Estimated by a model fitted to DFT

monoclinic HfO2 (P21/c), Fe on Hf's site next to Lu on Hf's site by ML-estimated HSE06 (remark: shallow levels aren't counted) => 0/-1 level relative to the VBM 0.97 eV